Estimates from a network trained on simulations for real and hypothetical materials (not simulated directly).

Calculations on an AlCd4LiO8Zn2(213) slab (space group #119) with ML-r2SCAN yield an E_surf of 1.06 J m-2.
With ML-r²SCAN+rVV10, we obtain for a (111) slab of NaRh2Pb intermetallic (space group #225) an E_surf of 1.22 J m-2.
With ML-r2SCAN, we obtain for a (010) slab of cadmium indium oxide CdInO3 (space group #62) an E_surf of 1.00 J m-2.
Calculations on a Rb3SiTe3(112) slab (space group #12) with ML-r2SCAN yield an E_surf of 0.21 J m-2.